Compound  Space group  Functional  Electron-phonon resistivity at 300 K [μΩ-cm]
LaRh2P2  I4/mmm, no. 139  ML-r2SCAN  53
CaCoO3  Cmcm, no. 63  ML-PBEsol  54